Q: What does ML-r2SCAN+rVV10 give for the monoclinic NbSb2(20-1)/antifluorite Ir2P(100) interface (remark: this method failed a lab check)?
A: The work of separation is 3.46 J/m².

Task: estimate the ML-r2SCAN+rVV10 result for the orthorhombic Ru5Si3(110)/monoclinic Nb2O5(100) interface (remark: this method failed a lab check).
Answer: work of separation 1.61 J/m²

Task: estimate the ML-r2SCAN+rVV10 result for the cubic LaTe(100)/tetragonal TiH2(101) interface, lattice match 2 (remark: this method failed a lab check).
Answer: work of separation 1.13 J/m²

Task: estimate the ML-r2SCAN+rVV10 result for the fcc Al(100)/tetragonal CaMoO4(001) interface (remark: this method failed a lab check).
Answer: work of separation 0.91 J/m²